Estimates for ideal, clean interfaces

| Formula | Functional | Remark | Result |
|---|---|---|---|
| ZrGe2(010) grown on Ca3SnO(110) | estimated r²SCAN+rVV10 | this method failed a lab check: work of separation | work of separation (WoS) 1.4 J/m² |
| Re(0001) grown on Au(110) | estimated r²SCAN+rVV10 | - | work of separation (WoS) 3.1 J/m² |
| CoAl(110) on HfSiO4(100) (zircon structure) | estimated r²SCAN+rVV10 | this method failed a lab check: a work of adhesion's change between two substrates | interfacial cleavage energy 0.9 J/m² |
| NiAl(110) on a LaGaO3(100) (orthorhombic perovskite type) substrate | estimated r²SCAN+rVV10 | this method failed a lab check: a work of adhesion's change between two substrates | interfacial cleavage energy 1.5 J/m² |